Surrogate-model predictions

| formula | symmetry | case | functional | result |
|---|---|---|---|---|
| monoclinic HfO2 | - | P replacing an O atom next to Y substituting for Hf | ML-HSE06 | binding energy of the +1 complex 0.77 eV |
| zinc-blende SiGe | F-43m | interstitial Co atom as a nearest neighbour of Au occupying one Si site, an ordered alloy | ML-predicted HSE06 | binding energy for all-neutral constituents 1.43 eV |
| zinc-blende GaAs | - | complex of interstitial Li and a Li interstitial | ML-predicted HSE06 | complex binding energy with E_F at the valence band's top -0.3 eV |
| 4H-SiC | P63mc | Sb replacing a C atom paired with Si in place of one C atom | estimated HSE06 | binding energy (positive if they attract) (Fermi level at mid-gap) -0.12 eV |
| α-quartz SiO2 | - | nearest-neighbor pair of a Cu interstitial and P at an O site | surrogate HSE06 | binding energy of the complex formed via P_O(+1) + Cu_i(+2) → P_O–Cu_i(+3) -0.97 eV |
| θ-Al2O3 | - | one F atom in place of a host O atom and the S-on-O substitution side by side | surrogate HSE06 | equilibrium binding energy at the conduction band's bottom 0.78 eV |